Estimated by a model fitted to DFT

4H-CSi, defect pair of C-site Cl and a vanadium interstitial defect by surrogate HSE06 => pair binding energy (positive = bound) for neutral defects 1.83 eV